Task: estimate the ML-HSE06 result for As$_4$Be$_5$K$_2$ [Cmcm].
Answer: estimated energy gap 1.67 eV

Task: estimate the ML-r²SCAN result for Li/Hf site exchange in AsHf$_5$Li$_3$ [P6$_3$/mcm] (charge: 0).
Answer: site-exchange energy for two neighboring atoms 0.86 eV